crystal, space group, functional, daylight through a 10 nm film [%]
PdZnGaAl2, P21/m, ML-DFT-r2SCAN, 12.1
Sm2Pt6P3, I41/amd, ML-DFT-r2SCAN, 29.4
La2Pd3Zn6, "P-62m, hexagonal", ML-DFT-r2SCAN, 28.1
BaNd2Ag2B2Pt6Pb2, "C2, monoclinic", ML-DFT-r2SCAN, 27.8
MgZr10Sc2Cu2Rh2, "Amm2, orthorhombic", ML-DFT-r2SCAN, 22.1
Cu2ZnSi2, "P4/mbm, tetragonal", ML-DFT-r2SCAN, 13.6
La2CoNi8Ir, C2/m, ML-DFT-r2SCAN, 20.2
Ba2AsSe3, "Immm, orthorhombic", ML-r²SCAN+rVV10, 67.9
CrAu5Pt2, I4/mmm, ML-DFT-r2SCAN, 25.4
MnNiSb2, "P4/mmm, tetragonal", ML-DFT-r2SCAN, 24.8
Pa6Ta5V4FeAg, "Fmmm, orthorhombic", ML-DFT-r2SCAN, 16.5
TaW3N6, "P-31m, trigonal", ML-DFT-r2SCAN, 35.6
Y2CoRu7, P-4m2, ML-DFT-r2SCAN, 13.5
Ce4Al5Br2, "Cmmm, orthorhombic", ML-DFT-r2SCAN, 32.2
La5YAl4IrRh, "F-43m, cubic", ML-DFT-r2SCAN, 22.0
NbZn6In4Au6, "I4/mmm, tetragonal", ML-DFT-r2SCAN, 18.6
Ta2AgAl3, "P63/mmc, hexagonal", ML-DFT-r2SCAN, 20.5
Y3Rh8Cu, "R3m, rhombohedral", ML-DFT-r2SCAN, 18.7
Sr3Sc3GaAu5, "P3m1, trigonal", ML-DFT-r2SCAN, 37.9
MgPdPtAl, "F-43m, cubic", ML-DFT-r2SCAN, 54.1
GaAuAg3, Fmmm, ML-DFT-r2SCAN, 28.5
CaPtBi, F-43m, ML-r²SCAN+rVV10, 45.6
Zr5AlSb3, P3m1, ML-DFT-r2SCAN, 27.7
GeReAu6, "P4/mmm, tetragonal", ML-DFT-r2SCAN, 22.2
Na2Ag3Zn4In, P-4m2, ML-DFT-r2SCAN, 32.3
VCuGeSn, P4/nmm, ML-DFT-r2SCAN, 17.3
Ti2PtGe2, "C2/m, monoclinic", ML-DFT-r2SCAN, 22.7
Sr6MgZr6Zn20Ir3, "P-3m1, trigonal", ML-DFT-r2SCAN, 26.8
CaRh2Al4, "P4/ncc, tetragonal", ML-DFT-r2SCAN, 31.6
PrOs3B2, "P6/mmm, hexagonal", ML-DFT-r2SCAN, 36.2
F5Mn4Ir, "P4/mmm, tetragonal", ML-DFT-r2SCAN, 57.5
La2Si2Pd8RuAu, "I-4, tetragonal", ML-DFT-r2SCAN, 23.2